Output of a DFT surrogate for possibly hypothetical materials (not calculations)

When amorphous barium indate/gallium arsenide is calculated with ML-r2SCAN with hybrid band edges (remark: a learned potential made the glass; this method failed a lab check), the electron barrier is 0.15 eV.
When amorphous Hf0.6Nb0.4O2.2 on SiGe3 is calculated with ML-r2SCAN with hybrid band edges (remark: a learned potential made the glass; this method failed a lab check), the electron barrier is 1.30 eV.
We ran ML-r2SCAN with hybrid band edges on amorphous Sm$_{0.7}$N$_{0.3}$O$_{1.85}$/gallium nitride (remark: a learned potential made the glass; this method failed a lab check; 4f levels left out) and found that its electron barrier is 1.44 eV.
We ran ML-r2SCAN with hybrid band edges on amorphous Y0.6Zr0.4O1.24N0.31 on GaN (remark: a learned potential made the glass; this method failed a lab check) and found that its electron barrier is 1.15 eV.
When amorphous Be$_2$La$_2$O$_5$/monolayer molybdenum diselenide is calculated with ML-r2SCAN with hybrid band edges (remark: a learned potential made the glass; this method failed a lab check), the electron barrier is 3.38 eV.
When amorphous Mg$_{0.7}$Sc$_{0.3}$O$_{1.15}$/monolayer tungsten diselenide is calculated with ML-r2SCAN with hybrid band edges (remark: a learned potential made the glass; this method failed a lab check), the electron barrier is 2.47 eV.
When amorphous Al$_{0.9}$Ge$_{0.1}$O$_{1.45}$/SiGe is calculated with ML-r2SCAN with hybrid band edges (remark: a learned potential made the glass; this method failed a lab check), the electron barrier is 1.79 eV.
When amorphous Ga$_{0.6}$Y$_{0.4}$O$_{1.5}$/Si$_3$Ge is calculated with ML-r2SCAN with hybrid band edges (remark: a learned potential made the glass; this method failed a lab check), the electron barrier is 0.65 eV.
We ran ML-r2SCAN with hybrid band edges on amorphous Pb$_{0.6}$Hf$_{0.4}$O$_2$/4H-SiC (remark: a learned potential made the glass; this method failed a lab check) and found that its electron barrier is -0.50 eV.
We ran ML-r2SCAN with hybrid band edges on amorphous Y$_{0.7}$Dy$_{0.3}$O$_{1.5}$/gallium nitride (remark: a learned potential made the glass; this method failed a lab check; 4f levels left out) and found that its electron barrier is 1.31 eV.
We ran ML-r2SCAN with hybrid band edges on amorphous Ca0.5Lu0.5O0.76N0.33 on Si (remark: a learned potential made the glass; this method failed a lab check) and found that its electron barrier is 0.85 eV.
When amorphous B$_{0.7}$Al$_{0.3}$O$_{1.5}$/InGaAs$_2$ is calculated with ML-r2SCAN with hybrid band edges (remark: a learned potential made the glass; this method failed a lab check), the electron barrier is 4.71 eV.
We ran ML-r2SCAN with hybrid band edges on amorphous Pr$_{0.7}$Ho$_{0.3}$O$_{1.5}$/gallium nitride (remark: a learned potential made the glass; this method failed a lab check; 4f levels left out) and found that its electron barrier is 1.40 eV.
When amorphous YO$_{1.29}$N$_{0.14}$/gallium nitride is calculated with ML-r2SCAN with hybrid band edges (remark: a learned potential made the glass; this method failed a lab check), the electron barrier is 1.22 eV.
We ran ML-r2SCAN with hybrid band edges on amorphous InLaO$_3$/monolayer tungsten disulfide (remark: a learned potential made the glass; this method failed a lab check) and found that its electron barrier is 1.42 eV.
We ran ML-r2SCAN with hybrid band edges on amorphous Lu0.7Sn0.3O1.65 on monolayer WSe2 (remark: a learned potential made the glass; this method failed a lab check) and found that its electron barrier is 0.81 eV.